Machine-learning estimates, not calculations

With surrogate r²SCAN+rVV10, we obtain for Pd3Sn (100) (Pm-3m) on a Na (110) (Im-3m) substrate a work per unit area to separate the interface into two free surfaces of 1.7 J/m^2.
Calculations on P-4m2 InGaSb2(001) [zincblende (100)] on Fd-3m C(100) with surrogate r²SCAN+rVV10 yield a work per unit area to separate the interface into two free surfaces of 2.1 J/m^2.
With surrogate r²SCAN+rVV10, we obtain for a Li (110)/delafossite-structured PtCoO2 (11−20) stack (remark: this method has passed no lab check, and failed one on pairs that react) a reversible work per unit area to separate the interface into two free surfaces of 2.8 J/m^2.
With surrogate r²SCAN+rVV10, we obtain for KBr (100) (Fm-3m) on a CdTe (100) (F-43m) substrate a work per unit area to separate the interface into two free surfaces of 0.3 J/m^2.
With surrogate r²SCAN+rVV10, we obtain for CoGa (110) (Pm-3m) on a Co (111) (Fm-3m) substrate a work per unit area to separate the interface into two free surfaces of 3.9 J/m^2.
With surrogate r²SCAN+rVV10, we obtain for P21/c GeS2(001) on P63/mmc CaIn2P2(0001) a work per unit area to separate the interface into two free surfaces of 0.5 J/m^2.
With surrogate r²SCAN+rVV10, we obtain for P-6m2 MoC(11-20) on Pnma YCuS2(100) (remark: this method failed a lab check: work of separation) a work per unit area to separate the interface into two free surfaces of 1.6 J/m^2.
Calculations on Cmcm ZrGe2(010) on F-43m GaP(111)B with surrogate r²SCAN+rVV10 (remark: this method failed a lab check: work of separation) yield a work per unit area to separate the interface into two free surfaces of 1.9 J/m^2.
Calculations on Nb6C5 (11-1) (C2/m) on a Ca (111) (Fm-3m) substrate with surrogate r²SCAN+rVV10 yield a work per unit area to separate the interface into two free surfaces of 2.4 J/m^2.
Calculations on La2O2S (01-11) (P-3m1) on a CaI2 (0001) (P-3m1) substrate with surrogate r²SCAN+rVV10 yield a work per unit area to separate the interface into two free surfaces of 0.2 J/m^2.
Calculations on Nb3Au (100) (Pm-3n) on a MoP (10-10) (P-6m2) substrate with surrogate r²SCAN+rVV10 yield a work per unit area to separate the interface into two free surfaces of 3.6 J/m^2.
Calculations on Fm-3m SrF2(110) on P-4m2 AlGaAs2(001) [zincblende (100)] with surrogate r²SCAN+rVV10 yield a work per unit area to separate the interface into two free surfaces of 0.4 J/m^2.
With surrogate r²SCAN+rVV10, we obtain for Pm-3m NiAl(110) on F-43m AlAs(110) (remark: this method failed a lab check: work of separation) a work per unit area to separate the interface into two free surfaces of 1.6 J/m^2.
With surrogate r²SCAN+rVV10, we obtain for Mg2NF (001) (I41/amd) on a BaO2 (001) (I4/mmm) substrate a work per unit area to separate the interface into two free surfaces of 0.6 J/m^2.
Calculations on Fm-3m Pb(100) on P6422 TaSi2(0001) with surrogate r²SCAN+rVV10 yield a work per unit area to separate the interface into two free surfaces of 1.6 J/m^2.
Calculations on P21212 Pd7Se4(010) on Pm-3m YbHg(110) with surrogate r²SCAN+rVV10 yield a work per unit area to separate the interface into two free surfaces of 2.8 J/m^2.
Calculations on WB2 (10-12) (P63/mmc) on a Mo2N (001) (I41/amd) substrate with surrogate r²SCAN+rVV10 yield a work per unit area to separate the interface into two free surfaces of 3.8 J/m^2.
Calculations on Hf3AlN (001) (Cmcm) on a Ti3Ge (101) (I-4) substrate with surrogate r²SCAN+rVV10 yield a work per unit area to separate the interface into two free surfaces of 3.7 J/m^2.
With surrogate r²SCAN+rVV10, we obtain for Ba2BiSbO6 (10-11) (R-3) on a ThSiO4 (110) (I41/amd) substrate a work per unit area to separate the interface into two free surfaces of 1.3 J/m^2.
Calculations on P21/c Ca3WO6(10-1) on Pm-3m CsPbCl3(110) with surrogate r²SCAN+rVV10 yield a work per unit area to separate the interface into two free surfaces of 1 J/m^2.
Calculations on MnPd (110) (P4/mmm) on a CaMg2N2 (0001) (P-3m1) substrate with surrogate r²SCAN+rVV10 (remark: this method failed a lab check: work of separation) yield a work per unit area to separate the interface into two free surfaces of 1.5 J/m^2.
Calculations on Sb2S3 (100) (Pnma) on a K3OI (100) (Pm-3m) substrate with surrogate r²SCAN+rVV10 yield a work per unit area to separate the interface into two free surfaces of 0.8 J/m^2.
Calculations on Mo3Ge (100) (Pm-3n) on a HfO2 (001) (P42/nmc) substrate with surrogate r²SCAN+rVV10 (remark: this method failed a lab check: work of separation) yield a work per unit area to separate the interface into two free surfaces of 1.9 J/m^2.
With surrogate r²SCAN+rVV10, we obtain for Sr2Ru3O10 (10-1) (C2/m) on a Cr3C2 (100) (Pnma) substrate a work per unit area to separate the interface into two free surfaces of 5.2 J/m^2.
Calculations on a Ca (001)/tugarinovite-structured MoO2 (100) stack with surrogate r²SCAN+rVV10 (remark: this method has passed no lab check, and failed one on pairs that react) yield a reversible work per unit area to separate the interface into two free surfaces of 2.4 J/m^2.
Calculations on LaZn (111) (Pm-3m) on a WN (10-10) (P-6m2) substrate with surrogate r²SCAN+rVV10 yield a work per unit area to separate the interface into two free surfaces of 2.3 J/m^2.
With surrogate r²SCAN+rVV10, we obtain for V3B2 (201) (P4/mbm) on a VFeSb (110) (F-43m) substrate (remark: this method failed a lab check: work of separation) a work per unit area to separate the interface into two free surfaces of 4.5 J/m^2.
Calculations on Cmcm TiSi2(001) on I-42d MgGeAs2(110) with surrogate r²SCAN+rVV10 (remark: this method failed a lab check: work of separation) yield a work per unit area to separate the interface into two free surfaces of 1.4 J/m^2.
Calculations on Fm-3m Rh2P(111) on Fm-3m ZrN(100) with surrogate r²SCAN+rVV10 yield a work per unit area to separate the interface into two free surfaces of 2.6 J/m^2.
With surrogate r²SCAN+rVV10, we obtain for Pm (0001) (P63/mmc) on a Bi3Se4 (0001) (R-3m) substrate a work per unit area to separate the interface into two free surfaces of 2.5 J/m^2.
With surrogate r²SCAN+rVV10, we obtain for a Pb (111)/Si-terminated FeSi-structured CoSi (111) stack (remark: this method has passed no lab check, and failed one on pairs that react) a reversible work per unit area to separate the interface into two free surfaces of 1.8 J/m^2.
Calculations on YSi2 (10-11) (P6/mmm) on an Ag2BaGeS4 (100) (I-42m) substrate with surrogate r²SCAN+rVV10 (remark: this method failed a lab check: work of separation) yield a work per unit area to separate the interface into two free surfaces of 0.8 J/m^2.